Note: every value here is a machine-learned estimate of the named method's result; none was calculated or measured. Some random noise has been added.

According to estimated DFT (r2SCAN), the relaxed work of separation (cost per unit area of detaching the film, with the impurity on the more favourable face) for an overlayer of Au (111) on rhombohedral trifluoride-structured AlF3 (01-12) with 9.7e14 atoms/cm² of Ti at the buried interface (remark: not checked against measurements) equals 0.9 J/m^2.
For Ni (111) on Al2O3 (11-20) (corundum type) with Si at 0.43 monolayer coverage between them (remark: this method failed a lab check: a work of adhesion's change between two substrates), the film-substrate work of separation (including relaxation, with the impurity remaining on the surface where it is more stable) expected from estimated r²SCAN+rVV10 is 1.6 J/m^2.
With estimated DFT (r2SCAN), the work of separation (relaxed separated slabs minus the joined interface, per unit area, with the impurity on its preferred side) for W (110) on Si-terminated FeSi-structured CoSi (111) with C at an areal density of 12.1 nm^-2 between them (remark: not checked against measurements) is about 2.54 J/m^2.
For the interfacial work of separation (both surfaces relaxed, impurity retained by the one that binds it more strongly) for Tl (0001) in contact with lithium niobate-structured LiTaO3 (10-10) across an interface containing F at a coverage of 1.67 ML (remark: this method failed a lab check: a work of adhesion's change between two substrates), the estimated r²SCAN+rVV10 value is 0.9 J/m^2.
Note that the estimated r²SCAN+rVV10 relaxed interfacial work of separation for the CuZn (110)/TaN (001) (rock salt type) interface with H at an areal density of 3.5 nm^-2 (remark: this method has passed no lab check, and failed one on pairs that react) is about 1.87 J/m^2.
Checked the estimated r²SCAN+rVV10 work of adhesion (energy per area to part the interface into relaxed surfaces, leaving the impurity where the energy is lower) for Cd (0001) on B-terminated CuAl2-structured Ta2B (001) with Cr at an areal density of 4.0 nm^-2 where the two meet (remark: this method has passed no lab check, and failed one on pairs that react) and got 2.40 J/m^2.
Method: estimated r²SCAN+rVV10; property: interfacial work of separation; structure: an interface holding a sheet density of 5.9e14 Cr atoms per cm² between Al3Sc (111) and TiSi2 (111) (C54 type) (remark: this method has passed no lab check, and failed one on pairs that react); value: 3.03 J/m^2.
With estimated DFT (r2SCAN), the relaxed work of separation (impurity left on the energetically preferred surface) for the Ir (001)/B-type pentoxide-structured Ta2O5 (110) boundary decorated with a sheet density of 4.1e14 B atoms per cm² (remark: not checked against measurements) is 0.8 J/m^2.
What does estimated DFT (r2SCAN) give for the relaxed separation energy per unit area of Ir (111) bonded to rhombohedral MoB2-structured MoB2 (01-12) with a sheet density of 9.3e14 C atoms per cm² in between (remark: not checked against measurements)? 3.55 J/m^2.
With the estimated DFT (r2SCAN) functional, the relaxed separation work (lower of the values for leaving the impurity on the film or on the substrate) for a film of Al (001) on TiSi2 (001) (C49 type) with 6.3 atoms of O per square nanometre at the interface (remark: not checked against measurements) works out to 1.1 J/m^2.
The short answer is that the estimated r²SCAN+rVV10 relaxed interfacial work of separation for the Pd (001)/tugarinovite-structured MoO2 (100) interface with Al at a coverage of 2/3 ML (remark: this method has passed no lab check, and failed one on pairs that react) is 2.1 J/m^2.
For a system consisting of the Au (001)-on-TaN-terminated ε-Fe2N-structured Ta2N (10-11) interface carrying F at an areal density of 14.1 nm^-2 (remark: this method has passed no lab check, and failed one on pairs that react), the estimated r²SCAN+rVV10 relaxed work of separation is about 0.4 J/m^2.
